Estimated by a model fitted to DFT

According to ML-predicted r²SCAN+rVV10, Fm-3m Na2Se(111) on Fm-3m Xe(110) has a work of separation per unit area of 0.12 J m⁻².